crystal, space group, system, method, remark, result
PrNi6Si, "P4/mmm, no. 123", -, ML-DFT (r2SCAN), -, compression modulus 165 GPa
Ti6NiSnRu8, "P1, no. 1", -, ML-DFT (r2SCAN), -, predicted E_gap 0.00 eV
NdLaSe3, "Pnma, no. 62", (013) slab, ML-r2SCAN+rVV10, 4f levels left out, ionization potential 5.34 eV
nickel gallate, "P21/m, no. 11", -, "ML-r2SCAN+U, with HSE06's ε∞", -, ε(0) 11.5